Estimates, from a fitted model

Each compound, then its ML-estimated band gap [electron-volts]
Hf₀.₅Sn₀.₅Ag₂Se₃ 0.97
Ta₂SiSe₄ 0.74
CdAg2SnSe4 1.05
Cs₄SnI₆ 3.06
AgNb₀.₈₅Ta₀.₁₅TeO₅ 3.09
SrB12H12O6 5.44
Ag₂SrSiSe₄ 1.60
Cs₃Ag₃N₂ 1.65
ZnCoON 1.47
Rb1.5Cs1.5LaCl6 6.41
SrBeGeSe4 2.46
Rb₂Gd₃.₉₅La₀.₀₅Cu₄S₉ 1.98
Ba₅Ta₄S₁₅ 1.50
Ge₀.₄₈Sn₀.₅₂S 1.36
Nb2Ag0.96Cu0.04PS10 1.65
WSe₁.₉Te₀.₁ 1.53